Properties predicted by machine learning for materials that may not exist (not calculations).

With ML-r2SCAN+U and HSE06, we obtain for Si₄V₂O₉ [#165] a static permittivity of 8.9. With ML-r2SCAN+rVV10, we obtain for ordered Sn₀.₇₅Si₀.₂₅Se [#26] a mean electron mass of 0.33 electron masses. With ML-r2SCAN+rVV10 on a learned potential's paths, we obtain for vacancy-mediated Ga self-diffusion in GaAs [#216] (ion charge: 3, path: the easiest) a migration barrier of 1.84 eV. With ML-r2SCAN+rVV10, we obtain for CeLi₂Cs₂S₄ [#12] a hole mass of 2.20 m_e. Calculations on the (0001) surface of SnInPd₄La₂ [#164] with ML-RPBE yield an adsorption energy of N by RPBE of -0.87 eV. With ML-r2SCAN+rVV10 with HSE06 band edges, we obtain for the interface between Ni(111) and BP(110) (zinc blende structure) an electron barrier of 1.37 eV. Calculations on 1L WSSe (S side down) in contact with Ru(101̄0) with ML-r2SCAN+rVV10 with HSE06 band edges (remark: this method failed a lab check) yield an electron barrier of 0.71 eV. With ML-r2SCAN, we obtain for HgAg₃Li₃F₈ [#166] a mean electron mass of 0.62 electron masses. Calculations on In₃MgY₂La₃As [#12] with ML-r2SCAN yield a plasma frequency of 1.74 eV. Calculations on the cubic VH₂(111)/rhombohedral KLaS₂(0001) interface with ML-r2SCAN+rVV10 (remark: this method failed a lab check) yield a work of separation of 0.20 J/m². With ML-r2SCAN, we obtain for PtGa₂ on top of β-Ga₂O₃(2̄01) an interface energy of 1.20 J/m². With ML-r2SCAN, we obtain for LaPb₃ on top of Si(110) an interface energy of 0.63 J/m².